Dy2S5Zr (#62), bromine-for-sulfur substitution (BrS), growth conditions most conducive to defect formation
functional: ML-r²SCAN+rVV10 with HSE06 band edges
remark: further charges may be stable
defect formation energy with EF halfway between the VBM and CBM: -0.1 eV